Surrogate-model predictions

1. bulk 2H-WSe2, Cu on the W site next to an O atom occupying a Se site: ML-HSE06 binding energy (positive if they attract) (Cu_W(0) + O_Se(0) → Cu_W–O_Se(0)) 0.29 eV